Approximate values from a learned model for possibly hypothetical materials (not simulated directly)

Task: estimate the ML-r2SCAN result for Cu8IrB8As31N32 in P1, no. 1.
Answer: shear modulus of elasticity 40.9 GPa

Q: What does ML-HSE06 with spin–orbit coupling give for Hg0.4375Cd0.5625Te/MgSe0.9375Te0.0625 on AlAs0.25Sb0.75(001) (remark: this method failed a lab check)?
A: The CBO (MgSe0.9375Te0.0625 relative to Hg0.4375Cd0.5625Te) is 1.00 eV.

Q: What does ML-r2SCAN give for a (0001)-oriented AlRu5Sc4 surface in R-3m, no. 166?
A: The γ_surf is 2.14 J/m².

Task: estimate the ML-r2SCAN result for PdRhRuTa in Pmmm, no. 47.
Answer: ΔHf -0.41 eV per atom